Estimated by a model fitted to DFT

formula & theory & remark & result \\
\hline
Al (111) on top of ZrSiO$_4$ (101) (zircon structure) & ML-estimated r2SCAN+rVV10 & this method failed a lab check: a work of adhesion's change between two substrates & work of interfacial separation per unit area 1.15 J/m^2 \\
W (111) [Im$\bar{3}$m]/FeSn (10$\bar{1}$0) [P6/mmm] junction & ML-estimated r2SCAN+rVV10 & - & interface separation energy 3.68 J/m^2 \\
Cmcm NiB(111) on Im-3m Mo(110) & ML-estimated r2SCAN+rVV10 & - & interface separation energy 4.9 J/m^2 \\
Ag (001) on top of TiO2-terminated BaTiO$_3$ (001) (cubic perovskite structure) & ML-estimated r2SCAN+rVV10 & this method failed a lab check: a work of adhesion's change between two substrates & work of interfacial separation per unit area 1 J/m^2 \\
Pt$_3$Si (10$\bar{1}$) [C2/m]/Ta$_2$C (01$\bar{1}$1) [P$\bar{3}$m1] junction & ML-estimated r2SCAN+rVV10 & - & interface separation energy 3.63 J/m^2 \\
Hf$_3$AlN (010) [Cmcm]/CuInSe$_2$ (101) [I$\bar{4}$2d] junction & ML-estimated r2SCAN+rVV10 & this method failed a lab check: work of separation & interface separation energy 3.07 J/m^2 \\
Ni$_2$In$_3$ (10$\bar{1}$0) [P$\bar{3}$m1]/TaN (100) [Fm$\bar{3}$m] junction & ML-estimated r2SCAN+rVV10 & - & interface separation energy 1.9 J/m^2 \\
PrMg$_2$ (111) [Fd$\bar{3}$m]/Ag$_3$Sn (100) [Pmmn] junction & ML-estimated r2SCAN+rVV10 & - & interface separation energy 1.98 J/m^2 \\